Surrogate-model predictions

According to ML-estimated r2SCAN+rVV10, Cs$_{2}$O(0001)/CaSO$_{4}$(100) has a work per unit area to separate the interface into two free surfaces of 0.4 J/m2.
According to ML-estimated r2SCAN+rVV10, NbIr$_{3}$(110)/AlP(110) (remark: this method failed a lab check: work of separation) has a work per unit area to separate the interface into two free surfaces of 3.91 J/m2.
At the ML-estimated r2SCAN+rVV10 level, Zr(0001) on MgB2(10−11) (aluminium diboride structure) (remark: this method has passed no lab check, and failed one on pairs that react) shows a reversible work per unit area to separate the interface into two free surfaces of 3.93 J/m2.
At the ML-estimated r2SCAN+rVV10 level, P63/mmc Ti3Al(0001) on R-3 ZnGeO3(0001) (remark: this method failed a lab check: work of separation) shows a work per unit area to separate the interface into two free surfaces of 2.11 J/m2.
At the ML-estimated r2SCAN+rVV10 level, Bi$_{2}$TeO$_{6}$(010)/Gd$_{3}$NbO$_{7}$(010) shows a work per unit area to separate the interface into two free surfaces of 1.86 J/m2.
According to ML-estimated r2SCAN+rVV10, Rb$_{2}$O(110)/cubic CdS(110) has a work per unit area to separate the interface into two free surfaces of 0.94 J/m2.
At the ML-estimated r2SCAN+rVV10 level, Mo$_{5}$Ge$_{3}$(101)/YScO$_{3}$(110) (remark: this method failed a lab check: work of separation) shows a work per unit area to separate the interface into two free surfaces of 1.75 J/m2.
According to ML-estimated r2SCAN+rVV10, Sb$_{2}$Se$_{3}$(100)/SrSnO$_{3}$(001) has a work per unit area to separate the interface into two free surfaces of 0.63 J/m2.
At the ML-estimated r2SCAN+rVV10 level, the Sc(0001)/YF$_{3}$(001) interface (remark: this method failed a lab check: a work of adhesion's change between two substrates) shows a reversible work per unit area to separate the interface into two free surfaces of 1.4 J/m2.
At the ML-estimated r2SCAN+rVV10 level, GaAs(110)/cubic GaN(110) shows a work per unit area to separate the interface into two free surfaces of 1.26 J/m2.
According to ML-estimated r2SCAN+rVV10, KAs(001)/CuGaO$_{2}$(01-12) has a work per unit area to separate the interface into two free surfaces of 0.57 J/m2.
At the ML-estimated r2SCAN+rVV10 level, ScSe(100)/Bi$_{2}$TeO$_{5}$(100) (remark: this method failed a lab check: work of separation) shows a work per unit area to separate the interface into two free surfaces of 0.98 J/m2.
According to ML-estimated r2SCAN+rVV10, RuAs$_{2}$(010)/GaAs(111)A has a work per unit area to separate the interface into two free surfaces of 1.29 J/m2.
At the ML-estimated r2SCAN+rVV10 level, CuBr(111)A/hexagonal CdS(0001)B shows a work per unit area to separate the interface into two free surfaces of 1.26 J/m2.
At the ML-estimated r2SCAN+rVV10 level, PmPo(100)/HgPo(110) shows a work per unit area to separate the interface into two free surfaces of 1.19 J/m2.
At the ML-estimated r2SCAN+rVV10 level, NbIr$_{3}$(100)/Ag$_{2}$BaS$_{2}$(0001) (remark: this method failed a lab check: work of separation) shows a work per unit area to separate the interface into two free surfaces of 2.02 J/m2.